Estimates for ideal, clean interfaces

Cr3C(011) on a RbTmO2(10-14) substrate / ML-predicted r2SCAN+rVV10 (remark: this method failed a lab check: work of separation) / ideal work of separation: 2 J/m2
hexagonal Co(10-11) on a RuB2(110) substrate / ML-predicted r2SCAN+rVV10 / ideal work of separation: 4.3 J/m2
Sr2Nb5O9(001) on a CdSiAs2(110) substrate / ML-predicted r2SCAN+rVV10 (remark: this method failed a lab check: work of separation) / ideal work of separation: 1.1 J/m2
Ti3AlC(100) on a rhombohedral InSe(0001) substrate / ML-predicted r2SCAN+rVV10 (remark: this method failed a lab check: work of separation) / ideal work of separation: 1.7 J/m2
Fm-3m HfN(100) on Pm-3m LiTl(110) / ML-predicted r2SCAN+rVV10 / ideal work of separation: 1.3 J/m2
P-6m2 TaN(10-10) on R-3c AlF3(0001) / ML-predicted r2SCAN+rVV10 (remark: this method failed a lab check: work of separation) / ideal work of separation: 0.8 J/m2
TiPtGe(100) on a SrCuAs(10-10) substrate / ML-predicted r2SCAN+rVV10 / ideal work of separation: 1.6 J/m2
V3B2(110) on a Ge3N4(10-10) substrate / ML-predicted r2SCAN+rVV10 (remark: this method failed a lab check: work of separation) / ideal work of separation: 5.1 J/m2
LiPb(10-11) on a SiO2(110) [I-42d] substrate / ML-predicted r2SCAN+rVV10 (remark: this method failed a lab check: work of separation) / ideal work of separation: 2.2 J/m2
Pm-3m SrTiO3(100) on I-42m Cu2CdSnTe4(001) / ML-predicted r2SCAN+rVV10 / ideal work of separation: 0.6 J/m2
GeSb2Te4(0001) on a ZnTe(110) substrate / ML-predicted r2SCAN+rVV10 / ideal work of separation: 0.2 J/m2
R-3c Cr2O3(01-12) on P-31m CaSb2O6(10-12) / ML-predicted r2SCAN+rVV10 / ideal work of separation: 1.7 J/m2
NbGe2(10-11) on a MnPt(110) substrate / ML-predicted r2SCAN+rVV10 / ideal work of separation: 3 J/m2
YB12(110) on a Sr2GeSe4(010) substrate / ML-predicted r2SCAN+rVV10 (remark: this method failed a lab check: work of separation) / ideal work of separation: 1.4 J/m2
TmIn3(100) on a PdGa(100) substrate / ML-predicted r2SCAN+rVV10 / ideal work of separation: 2.1 J/m2
Cmcm Zr3AlN(021) on Pmmn TaNi3(001) / ML-predicted r2SCAN+rVV10 / ideal work of separation: 4.4 J/m2
HfRu(100) on a Si(110) substrate / ML-predicted r2SCAN+rVV10 (remark: this method failed a lab check: work of separation) / ideal work of separation: 5 J/m2
Ca(001) on MoO2(−101) (tugarinovite structure) / ML-predicted r2SCAN+rVV10 (remark: this method has passed no lab check, and failed one on pairs that react) / ideal work of separation: 2.5 J/m2
P-3m1 SnSe2(0001) on Fm-3m CdF2(111) / ML-predicted r2SCAN+rVV10 / ideal work of separation: 0.4 J/m2
hexagonal YSi2(11-20) on a TiAlN2(001) [rock salt (100)] substrate / ML-predicted r2SCAN+rVV10 / ideal work of separation: 1.6 J/m2
TiSi2(001) [Fddd] on a Ca3BN3(110) substrate / ML-predicted r2SCAN+rVV10 (remark: this method failed a lab check: work of separation) / ideal work of separation: 2 J/m2
P-31c Ti6O(0001) on P6/mmm ScB2(10-11) / ML-predicted r2SCAN+rVV10 / ideal work of separation: 3.7 J/m2
Cmcm ScSi(111) on R-3c Ga2O3(01-12) / ML-predicted r2SCAN+rVV10 (remark: this method failed a lab check: work of separation) / ideal work of separation: 1.7 J/m2
Ni(001)/B-terminated ScB2(0001) (aluminium diboride structure) / ML-predicted r2SCAN+rVV10 (remark: this method has passed no lab check, and failed one on pairs that react) / ideal work of separation: 5.6 J/m2